Estimates, from a fitted model

Columns: ML-estimated band gap [eV]; ML-estimated heat of formation [eV/atom]; ML-estimated Debye temperature [K]; ML-estimated volume per atom [Å³]
AgI₂ = 1.51 -0.21 111 34.2
Bi₆Te₄PdO₁₅ = 1.71 -1.15 220 16.59
LaOCl₀.₀₉I₀.₉₁ = 4.88 -3.11 203 25.6
Ag₂P₀.₈₅As₀.₁₅HO₄ = 3.14 -1.35 232 12.47
Re₃Sr₅NO₁₈ = 2.89 -2.34 303 14.05
GaSb0.9As0.1 = 0.65 -0.23 276 27.9
La₃Li₃BAsO₁₀ = 5.24 -2.97 445 12.21
Zn₀.₉₂Be₀.₀₈As₂ = 1.13 -0.25 301 22.8
Zn0.1Mn2.9O4 = 2.18 -2.04 491 10.80
Zn0.67Ni0.33Ga2O4 = 4.08 -2.10 538 10.44
ZnIn₂Se₁.₉₈Te₂.₀₂ = 1.58 -0.58 193 29.8
Zr₃Ba₄Se₁₄ = 1.48 -1.60 201 28.1
Al₂NbBaPO₅ = 1.95 -2.88 478 13.83
Cd₀.₉₉Zn₀.₀₁Cl₂ = 5.98 -1.35 183 25.0
Ir₀.₃₆Rh₀.₆₄O₁.₉₆₈ (space group P4₂/mnm) = 0.56 -0.85 458 10.52
SrPtI₄O₁₂ = 2.31 -0.74 228 15.61